Neural-network predictions for materials that may not exist (not first-principles results).

At the ML-r2SCAN+rVV10 with HSE06 band edges level, H at an interstitial site (H_{i}) in WS2 [P6_3/mmc] (remark: further charges may be stable) shows an acceptor ionization energy (-/0) of 1.32 eV.